# Properties predicted by machine learning for known or invented materials (not calculations)

[ML-r2SCAN meta-GGA] sodium orthotitanate (Na₄TiO₄) [P1̄], (102) surface: VBM depth below vacuum = 4.39 eV
[ML-r2SCAN+rVV10] melt-quenched amorphous Y₀.₅₅Sr₀.₂₉Hf₀.₁₆O₁.₄₃₅ (remark: a learned potential made the glass): dens. = 5.56 g/cm³
[ML-r2SCAN+rVV10] GdIn(CN)₆·4H₂O [Cmcm] (remark: without LO-TO splitting): ω_max(Γ) = 3775 1/cm
[ML-r2SCAN meta-GGA] melt-quenched amorphous Sn₀.₄₃In₀.₃₉Si₀.₁Ga₀.₀₈O₁.₇₆₅ (remark: a learned potential made the glass): static k value = 14.0
[ML-r2SCAN+U] SnZnF₅ [P2₁2₁2₁] (remark: without LO-TO splitting): ω_max(Γ) = 577 1/cm
[ML-PBEsol with spin–orbit coupling] Ta4Mn2Se3S9 [P63/mmc]: intrinsic resistivity at 300 K = 154 μΩ-cm
[ML-r2SCAN meta-GGA] LaTeO₄Br [Pnma]: electron effective mass = 1.06 m_e
[ML-r2SCAN meta-GGA] La₂Au₃IrSi₄ [P4̄m2]: plasma energy = 4.10 eV
[ML-r2SCAN+rVV10 with HSE06 band edges] LiInSeS [P-1], In on Li's site, in the growth that favours it most (remark: further charges may be stable): energy of defect formation with the Fermi level at the gap centre = 0.13 eV
[ML-QSGW] Be3Cd5Hg4Te2S10 [C2]: estimated band gap = 2.35 eV
[ML-r2SCAN+rVV10 with HSE06 band edges] Cs7Ca6Al4Te2As9 [Cc], Ca on As's site, in the growth that favours it most (remark: further charges may be stable): energy of defect formation with the Fermi level at the gap centre = 2.59 eV
[ML-r2SCAN meta-GGA] melt-quenched amorphous Si₀.₇Ca₀.₃OxNy (N/(N+O) = 0.07) (remark: a learned potential made the glass): static k value = 7.02
[ML-r2SCAN meta-GGA] YPdCu₂ [Cmcm]: bulk elastic modulus = 111 GPa
[ML-r2SCAN meta-GGA] Ca₅In₄Sn [P4/mmm]: plasma energy = 5.88 eV
[ML-r2SCAN with hybrid band edges] N₀.₉Al₀.₁O₂.₄ on a GaN substrate (remark: a learned potential made the glass; this method failed a lab check): conduction-edge offset (N₀.₉Al₀.₁O₂.₄ minus GaN) = 2.77 eV
[ML-r2SCAN meta-GGA] amorphous Si58Te30B12 oxide (remark: a learned potential made the glass): static k value = 7.06
[ML-r2SCAN meta-GGA] a-W₅₁Y₄₉ (remark: a learned potential made the glass; the modulus is about 15% above a fully relaxed glass's): tensile modulus = 66 GPa
[ML-r2SCAN meta-GGA] Cu9Se8 [P-1], (-212) surface: E_surf = 0.28 J/m^2
[ML-r2SCAN+rVV10] AgMg(110)/wurtzite-type AlN(101̄0) interface (remark: this method failed a lab check): W_sep = 1.75 J/m^2
[ML-r2SCAN+rVV10] Bi₃Se₄ bilayer (remark: this method failed a lab check): work of separation W_sep = 0.315 J/m^2
[ML-r2SCAN meta-GGA] ZrO₂ with a PbTa metal gate (remark: a learned potential made the glass; this method failed a lab check): gate electrode EWF = 4.22 eV
[ML-r2SCAN meta-GGA] Mg₆NiBiB₅(001) [Pm]: vacuum work function = 4.00 eV
[ML-r2SCAN with HSE06 band edges] film of ZrVSi on AlP(110) (remark: this method failed a lab check): electron Schottky barrier = 0.56 eV
[ML-r2SCAN meta-GGA] zinc zirconate (ZnZrO₃) [Pnma], (001) surface: VBM depth below vacuum = 6.59 eV